formula  space group  theory  remark  result
Zn2GeS4  Ibam  ML-r²SCAN  -  mh 1.06 m₀
Sr6Ag2Ir  P21/c  ML-r²SCAN  -  plasma energy ħω_p 1.95 eV
LuZrF7  P21  ML-r²SCAN  -  average electron effective mass 5.7 m₀
non-crystalline 43.4SiO2-16.4P2O5-15.1B2O3-25ZrO2 (mol%)  -  ML-r²SCAN with HSE06's shift  a learned potential made the glass; this method failed a lab check  estimated Eg (Tauc) 5.98 eV